## C5H3AgO3 [Cmcm]
ML-r²SCAN+rVV10 results
predicted band gap: 2.59 eV

## C3Sc2V2 [C2/m]
ML-optB88-vdW results
predicted band gap: 0.00 eV

## InPtTe [Pbca]
ML-r2SCAN results
predicted band gap: 0.00 eV

## AuCoMg2 [P1]
ML-r2SCAN results
predicted band gap: 0.00 eV

## Co3Fe4Ru [R-3m]
ML-r2SCAN results
predicted band gap: 0.00 eV

## In2Pa2PdSn3 [P42/mnm]
ML-r²SCAN+rVV10 results
predicted band gap: 0.00 eV

## LaAg4In2 [I4/mmm]
ML-r2SCAN results
predicted band gap: 0.00 eV

## Y8Ga21Co4Sn3 [P-3m1]
ML-r2SCAN results
predicted band gap: 0.00 eV